Estimated by a model fitted to DFT

{"formula": "SiTe₂(0001)/GdAlO₃(110) junction", "xc": "ML-predicted r²SCAN+rVV10", "remark": "this method failed a lab check: work of separation", "interfacial work of separation [J m⁻²]": 0.4}